Please note that all values here are machine-learned estimates of the indicated method's results, not actual calculations or measurements. Some random noise has been added.

In the case of Ga occupying one Si site at the Zr2Ni/SiGe(001) interface (remark: an idealized interface), the dopant segregation energy (best interface site relative to the semiconductor interior, negative if the interface is preferred) from estimated r2SCAN is -0.88 eV.
For reference, the estimated HSE06 binding energy (energy released when two neutral defects form a neutral pair) for interstitial Zr immediately neighbouring substitutional C in germanium is 0.8 eV.
With estimated r2SCAN, the segregation energy (final minus initial energy as the dopant leaves the semiconductor interior for the best interface site) for a substitutional S atom at the interface of SiGe3(001) with an overlayer of amorphous SiO2 (remark: an idealized interface; a learned potential made the glass) is -2.0 eV.
We consider the Cu(001)/B-ended aluminium diboride-type TaB2(0001) stack with 1.1e15 Ti atoms per square centimetre between the layers (remark: not checked against measurements), for which the estimated r2SCAN interfacial work of separation is about 4.01 J/m².
Evaluating the bulk-to-interface transfer energy (dopant energy at the best interface site minus that in the semiconductor) for the Ir (fcc)/Si(110) heterointerface hosting an extra S atom between lattice sites (remark: an idealized interface) with estimated r2SCAN gives 0.16 eV.
For reference, the estimated HSE06 defect-defect binding energy for a defect pair in Ge (Fd-3m) with Nb occupying one Ge site next to the Br-on-Ge substitution (remark: all defects neutral) is about 1.9 eV.
The estimated r2SCAN prediction for the bulk-to-interface transfer energy (dopant energy at the best interface site minus that in the semiconductor) of substitutional Mg located at the SiGe(001)/ReSi (relaxed from COD 4124670) boundary (remark: an idealized interface) is about -2.1 eV.
[estimated HSE06] The binding energy (energy released when two neutral defects form a neutral pair) for Li at an interstitial site adjacent to substitutional Ni on the Ti site in TiO2 (P42/mnm) is 3.0 eV.
For Nb(110) on rock salt-type NaCl(110) with 0.35 ML of H where the two meet (remark: this method failed a lab check: a work of adhesion's change between two substrates), the separation energy per unit area (after relaxation, impurity kept on the side that minimizes the energy) expected from estimated r2SCAN+rVV10 is about 0.7 J/m².
